At the ML-r²SCAN level, paired P-on-B and B-on-P antisites in Mg16B144PN15 [R3m, no. 160] (charge: 0) shows a close anti-site pair energy of 2.40 eV.